A fitted model's guesses for known or invented materials (not simulated directly)

| crystal | symmetry | system | theory | remark | result |
|---|---|---|---|---|---|
| interface of ZnSTe (50% Te) with GaAsP (31.25% P) on GaAs(001) | - | - | ML-HSE06 + SOC | this method failed a lab check | conduction band lineup (GaAs₀.₆₈₇₅P₀.₃₁₂₅ measured from ZnS₀.₅Te₀.₅) -0.31 eV |
| KPrO2 | R-3m | - | ML-r2SCAN | - | static k value 16.4 |
| ordered In₀.₄Al₀.₆Sb₀.₆As₀.₄ | Imm2 | - | ML-r2SCAN+rVV10 | - | shear modulus G 31.4 GPa |
| Ag2YSiTe3S | Cm | Ga on Y's site, in the growth that favours it most | ML-r2SCAN+rVV10 with HSE06 band edges | further charges may be stable | formation energy with the Fermi level at midgap 0.88 eV |
| Ni₂AlP | Fd-3m | - | ML-r2SCAN | - | formation energy -0.50 eV per atom |
| Zr₂Ga on a GaN(0001) substrate | - | - | ML-r2SCAN with HSE06 band edges | this method failed a lab check | n-type barrier height 0.58 eV |
| (130)-oriented Sr₄In₆O₁₃ surface | Iba2 | from the bulk band edges | ML-r2SCAN | - | ionization potential (IP) 4.78 eV |
| Cr(110) on BaO(001) (rock salt structure) | - | - | ML-r2SCAN+rVV10 with HSE06 band edges | - | n-type barrier height 0.50 eV |
| Sr₂MgCu₇Ag₄ | C2/m | - | ML-r2SCAN | - | predicted energy band gap 0.00 eV |
| Ca₂HfO₄ | P-42m | - | ML-r2SCAN | - | ε_elec from r2SCAN 3.38 |
| Cu₂MnSiSe₂S₂ | C2 | - | ML-r2SCAN | - | static k value 9.6 |
| amorphous Ba70Ti23Zr7 oxide | - | - | ML-r2SCAN with HSE06's shift | a learned potential made the glass; this method failed a lab check | predicted Tauc-plot optical bandgap 4.45 eV |
| Ca₃MoS₁₂N₁₆ | P-42m | - | ML-r2SCAN | - | hole effective mass mp* 5.3 m₀ |
| BeGeO2 | P63cm | - | ML-r2SCAN+U | - | shear modulus G 62 GPa |
| Co₃₁GeO₃₂ | Pm-3m | - | ML-r2SCAN+U | - | predicted energy band gap 1.82 eV |
| Mg₁₄ZnSn | Amm2 | Zn–Sn exchange defect, charge: 0 | ML-r2SCAN | - | formation energy of a close antisite pair -0.18 eV |
| (110)-oriented MgIn₂SnSb₄ surface | I-42m | from the bulk band edges | ML-HSE06 | - | ionization potential (IP) 5.00 eV |
| amorphous S82Mg18 oxide | - | - | ML-HSE06 | a learned potential made the glass | predicted energy gap including band tails 5.48 eV |
| amorphous Hf0.8P0.2O1.8N0.2 on 4H-SiC | - | - | ML-r2SCAN with hybrid band edges | a learned potential made the glass; this method failed a lab check | electron tunneling barrier 1.23 eV |
| amorphous Sn55S28Te17 | - | - | ML-r2SCAN | a learned potential made the glass | static dielectric constant ε0 34.1 |
| amorphous Mg83Al17 oxynitride with 31% N | - | - | ML-r2SCAN+rVV10 | a learned potential made the glass | Young's modulus E 129 GPa |
| orthorhombic BaSiO₃(001) covered by cubic ZrIr₃(100) | - | - | ML-r2SCAN+rVV10 with HSE06 band edges | this method failed a lab check | n-type barrier height 1.77 eV |
| TiVB₄ | Immm | - | ML-r2SCAN | - | incompressibility 275 GPa |
| amorphous (SiO₂)₀.₆₉₅(MgO)₀.₂₃₅(La₂O₃)₀.₀₃₇(Ta₂O₅)₀.₀₃₂ | - | - | ML-r2SCAN | a learned potential made the glass | predicted energy gap including band tails 4.21 eV |